Compound, Space group, Functional, Electronic part of the relative permittivity (εel)
Ca2YRuO6, P21/c, ML-HSE06, 4.78
Bi3S5, P1, ML-r2SCAN, 11.1